Surrogate-model predictions

low quartz (SiO2), Ca_Si-H_i complex by ML-HSE06 (remark: shallow levels aren't counted) → location of ε(-1/-3) above the valence band edge 7.53 eV
wurtzite AlN, Fe on Al's site next to Fe on Al's site by ML-HSE06 (remark: shallow levels aren't counted) → thermodynamic charge transition level (-1/-2) from the valence band 3.99 eV
m-HfO2, fluorine interstitial beside niobium substituting for hafnium by estimated HSE06 (remark: shallow levels aren't counted) → -1/-2 level relative to the VBM 4.68 eV
h-BN in P63/mmc, first-neighbour pair formed by Sn at a site normally held by B and one Cl atom in place of a host N atom by surrogate HSE06 (remark: shallow levels aren't counted) → (0/-1) level measured from the valence band maximum 4.86 eV